Machine-learning estimates, not calculations

ML-HSE06 predicts that Ti on Hf's site next to interstitial Hf in monoclinic HfO2 (P21/c) has an association energy for Fermi level at the host's own trapped hole's level (energy cost of separating the pair) of 0.61 eV.
ML-HSE06 predicts that a defect pair of a Ba atom occupying a Zr lattice site and a Cl atom occupying an O lattice site in monoclinic zirconium(IV) oxide (#14) (remark: shallow levels aren't counted) has a trap level Et − Ev (−1/+1) of 1.47 eV.
surrogate HSE06 predicts that a defect pair of a Sc atom occupying a C lattice site and a Ti atom occupying a C lattice site in 4H-carborundum (remark: shallow levels aren't counted) has a trap level Et − Ev (+1/+2) of 0.76 eV.
ML-estimated HSE06 predicts that a defect pair of a Hf atom occupying a Ga lattice site and a Ni atom occupying a Ga lattice site in gallium mononitride has an association energy for Hf_Ga (q = +1) + Ni_Ga (q = -1) -> (Hf_Ga-Ni_Ga) (q = 0) (energy cost of separating the pair) of 0.47 eV.
estimated HSE06 predicts that a defect pair of an As atom occupying an O lattice site and a Br atom occupying an O lattice site in α-aluminum(III) oxide (#167) (remark: shallow levels aren't counted) has a trap level Et − Ev (+2/+3) of 1.43 eV.